Surrogate-model predictions

Crystal	Symmetry	System	Theory	Result
4H-silicon carbide	-	scandium–chlorine defect pair (Sc_Si–Cl_Si)	ML-predicted hybrid DFT (HSE06)	binding energy (positive if they attract) (Cl_Si(+3) + Sc_Si(-1) → Cl_Si–Sc_Si(+2)) 1.55 eV
monoclinic HfO2	P21/c	Na on Hf's site next to interstitial K	ML-estimated hybrid DFT (HSE06)	binding energy (positive if they attract) (Fermi level at mid-gap) 1.5 eV